These calculated values have been blurred a little, so none is exact.

For the unrelaxed W_sep of a V/a-Al2O3 stack (remark: a learned potential made the glass), approximate r2SCAN meta-GGA yields 3.06 J/m^2.
Our approximate HSE06+SOC estimate of the conduction band offset ΔE_c (positive if lower in Cd0.8125Mg0.1875S0.125Te0.875) for the Cd0.8125Mg0.1875S0.125Te0.875/ZnMgTe (Zn content 6.25%) heterojunction, strained to Zn0.0625Mg0.9375Te (001) is 1.1 eV.
This section concerns Al alloyed with Na (T = 400 K), whose free energy of solute segregation to grain boundaries in approximate r2SCAN meta-GGA is about -0.83 eV.
Question: For the KTaO3/AgTa0.75Sb0.25O3 heterojunction, strained to AgTa0.75Sb0.25O3 (001), what is the valence band offset ΔE_v (positive if lower in AgTa0.75Sb0.25O3) in approximate dielectric-dependent hybrid+SOC? Answer: about -0.90 eV.
Turning to PtCoO2(0001) [R-3m]/GeO2(10-11) [P3121] (remark: this method failed a lab check: a barrier's change between two metals on one substrate), the approximate r2SCAN+rVV10 with HSE06 band edges Schottky barrier to the valence band amounts to 4.88 eV.
Within approximate r2SCAN meta-GGA, the upper bound on the 3D migration barrier for S_i migration in carborundum (P63mc, 4H, neutral) comes to about 2.01 eV.
Note that the approximate r2SCAN meta-GGA vacancy formation energy (VFE) for vacancy-assisted diffusion of substitutional Ag on Rh sites in elemental rhodium (Fm-3m, fcc) is about 1.63 eV.
We report the approximate r2SCAN+rVV10 with HSE06 band edges valence band offset ΔE_v (positive if lower in Mo0.5W0.5S2) for a Mo0.5W0.5S2/WTeS heterobilayer (remark: this method failed a lab check: barrier for holes) as about 0.3 eV.
The short answer is that the approximate r2SCAN meta-GGA interface segregation energy with respect to a bulk-like site in In0.25Ga0.75N for arsenic occupying the nitrogen site at the boundary between the In0.25Ga0.75N layer and the underlying GaN(0001) (2.85 × 10¹⁴ atoms per square centimeter) is -0.1 eV.
The predicted energy barrier for migration along [0 0 1] for Br_i migration in germanium(IV) oxide (P42/mnm, rutile, +1 charge state), using approximate HSE06 hybrid DFT, is 0.7 eV.
Modelling the Mg–vacancy complex (MgAl–VAl) in α-aluminum(III) oxide (remark: Mg_Al–v_Al(0) can rearrange into a lower defect; Mg_Al–v_Al can rearrange into a lower defect) with approximate HSE06 hybrid DFT, one finds that the trap depth E_c − E_t (0/-1) is about 6.90 eV.
The approximate r2SCAN meta-GGA functional places the unrelaxed W_sep for Ti3Si on amorphous HfSiO4 (remark: a learned potential made the glass) at about 2.36 J/m^2.
Entry for an a-Hf0.7Ti0.3O2 gate dielectric on 4H-SiC (remark: a learned potential made the glass; this method failed a lab check: barrier for electrons): approximate r2SCAN with hybrid band edges conduction-edge offset (Hf0.7Ti0.3O2 relative to 4H-SiC) = 0.68 eV.
The approximate HSE06 hybrid DFT number for the complex binding energy (isolated defects minus complex) for neutral pair from neutral constituents of the In–P complex (InCd–PTe) in zinc-blende cadmium(II) telluride is 1.91 eV.
